formula & symmetry & case & functional & remark & result \\
\hline
β-Al$_{1.25}$In$_{0.25}$Ga$_{0.5}$O$_3$/β-(In$_{0.125}$Ga$_{0.875}$)$_2$O$_3$ heterojunction (substrate: β-Al$_{0.25}$In$_{0.5}$Ga$_{1.25}$O$_3$(010)) & - & - & an ML model of a dielectric-dependent hybrid + spin-orbit coupling & this method failed a lab check & E$_c$(β-In$_{0.25}$Ga$_{1.75}$O$_3$) - E$_c$(β-Al$_{1.25}$In$_{0.25}$Ga$_{0.5}$O$_3$) -0.9 eV \\
Ca$_2$Mg$_3$CuGe$_4$ & No. 115 & - & ML-r2SCAN & - & shear modulus G 28 GPa \\
amorphous SiO$_2$/HfO$_2$ with a mixed-oxide dipole layer (75% Ho, 25% Mg) & - & - & ML-r2SCAN & a learned potential made the glass; this method failed a lab check; the HfO2 is largely crystalline & gate threshold voltage shift -0.35 V \\
Mg$_2$Al$_2$O$_5$ & No. 38 & - & ML-r2SCAN & - & hole mass 2.2 m₀ \\
(H$_3$O)N$_2$O$_2$Cl$_2$F·5H$_2$O & No. 2 & - & ML-r2SCAN+rVV10 & - & hole mass 22 m₀ \\
amorphous Al61Ca39 oxide & - & - & ML-r2SCAN with HSE06's shift & a learned potential made the glass; this method failed a lab check & estimated Tauc gap 5.4 eV \\
Ra3Se2S & Immm & - & ML-r2SCAN+rVV10 & without LO-TO splitting & highest phonon wavenumber at q = 0 (without LO–TO splitting) 162 1/cm \\
BaGaSi$_5$O$_2$N$_7$ & No. 1 & - & ML-r2SCAN & - & shear modulus G 88 GPa \\
CoSi$_2$(111)/monolayer α-In$_2$Se$_3$ (octahedral In down) junction & - & - & ML-r2SCAN+rVV10 & - & rigid work of separation 1.2 J/m2 \\
Cs2AgLuF6 & I4/m & - & ML-HSE06 & - & static dielectric constant ε$_0$ 10 \\
ScRh$_3$ & No. 149 & - & ML-r2SCAN & - & bulk modulus K 205 GPa \\
Sc$_2$AgAl & No. 123 & neutral Sc vacancy (VSc), in the scandium-rich limit & ML-r2SCAN & - & E$_{form}$ 1.9 eV \\